compound, space group, theory, plasma frequency [eV]
tetragonal Na2BaSb3Te10, #121, ML-r2SCAN+rVV10, 3.52